Rough figures, taken from calculations and perturbed at random

| compound | symmetry | case | theory | remark | result |
|---|---|---|---|---|---|
| monoclinic hafnium oxide | - | nitrogen-on-oxygen substitution next to interstitial copper (N_O–Cu_i) | approximate HSE06 | N_O–Cu_i(+5) may not be converged; the host may rearrange around N_O(+3) | E_bind (N_O^••• + Cu_i^•• ⇌ (N_O-Cu_i)^•••••, positive if bound) -1.22 eV |
| α-quartz silica | - | migration of the gallium interstitial, q = +3 | approximate r²SCAN | - | migration energy along [0 0 1] 0.36 eV |
| diamond (carbon) | - | boron substitutional next to a magnesium substitutional (BC–MgC) | approximate HSE06 | - | E_bind (B_C′ + Mg_C^• ⇌ (B_C-Mg_C)^×, positive if bound) 1.71 eV |
| IGZO (InGaZnO4) | P2/m | lithium-on-zinc substitution next to a missing oxygen atom (LiZn–VO), modeled as an ordered alloy | approximate HSE06 | - | E_bind (neutral defects, positive if bound) 2.56 eV |
| 4H-silicon carbide | - | carbon divacancy (VC–VC) | approximate HSE06 | - | E_bind (neutral defects, positive if bound) 1.58 eV |
| w-aluminum nitride | - | cadmium-on-aluminum substitution (CdAl) | approximate HSE06 | - | (+/0) donor level above the valence band -0.05 eV |
| fcc aluminum | - | diffusion of aluminum-site indium via aluminum vacancies | approximate r²SCAN | - | 3D migration barrier 0.98 eV |
| HZO (HfZrO4) | Pc | silicon-on-hafnium substitution next to a tungsten-on-hafnium substitution (SiHf–WHf), modeled as an ordered alloy | approximate HSE06 | - | E_bind (Si_Hf^× + W_Hf′ ⇌ (Si_Hf-W_Hf)′, positive if bound) -0.24 eV |